Approximate values from a learned model for materials that may not exist

ML-r²SCAN run on Mg₂Si₃GeW₃ [P2₁/c, monoclinic] finished: K0 = 174 GPa
ML-r2SCAN+rVV10 run on ordered Ga₀.₅Al₀.₅As₀.₅P₀.₅ [Pmm2, orthorhombic] finished: predicted band gap = 1.48 eV